Estimated by a model fitted to DFT

* monoclinic HfO2, K on Hf's site next to interstitial Mn: surrogate HSE06 (remark: shallow levels aren't counted) thermodynamic +3/+2 level above the valence band 0.87 eV